{"formula": "hafnium nitride (Hf5N6)", "sg": "No. 193", "case": "(30-34) facet", "xc": "ML-r2SCAN", "electron work function [eV]": 3.18}
{"formula": "ReSb2Pd3Rh3", "sg": "No. 129", "xc": "ML-r2SCAN", "shear modulus of elasticity [GPa]": 56}
{"formula": "Hf6ZnSn2 intermetallic", "sg": "No. 22", "xc": "ML-r2SCAN", "formation enthalpy [eV per atom]": -0.32}
{"formula": "CdAl4As4Ni", "sg": "Cm", "xc": "ML-r²SCANh", "remark": "without LO-TO splitting", "top zone-centre optical mode [cm-1]": 399}
{"formula": "TlAuBr4O12", "sg": "No. 5", "xc": "ML-r2SCAN", "shear modulus of elasticity [GPa]": 9.0}
{"formula": "Ga3Re2Mo4PbSe12", "sg": "P1", "xc": "ML-r²SCAN+rVV10", "electron effective mass m* [mₑ]": 3.7}
{"formula": "CaLa2Ga3 intermetallic", "sg": "No. 69", "xc": "ML-r2SCAN", "formation enthalpy [eV per atom]": -0.62}
{"formula": "CdCF6", "sg": "No. 148", "case": "(11-20) facet", "xc": "ML-r²SCAN+rVV10", "VBM depth below vacuum [eV]": 9.86}